Nb4Cr3Si8 (space group P63/mmc) by ML-r2SCAN -> formation energy -0.42 eV per atom
rhombohedral K2Ti(IO3)6 (space group R-3) by ML-r2SCAN -> electronic permittivity 4.15
Y4InGa12 (space group P21/c), (110) surface by ML-RPBE -> adsorption energy of H by RPBE -0.10 eV
In0.5625Ga0.4375As0.1875P0.8125/InAs0.25P0.75 on In0.375Al0.625As(001) by ML-HSE06+SOC (remark: this method failed a lab check) -> electron barrier from the first layer into the second -0.21 eV
Hf2Th5ZrScSb5 (space group Pm) by ML-r2SCAN -> plasma frequency 2.81 eV
tetragonal uranium oxide tribromide (space group P4_2/mnm) by ML-r2SCAN+rVV10 (remark: without LO-TO splitting) -> highest zone-center phonon 478 cm⁻¹
RhGe in contact with ZnS(001) by ML-r2SCAN -> interface energy 1.40 J/m²
Al0.71Ca0.29O1.04N0.21 glass by ML-r2SCAN with HSE06's shift (remark: a learned potential made the glass; this method failed a lab check) -> estimated Tauc gap 4.68 eV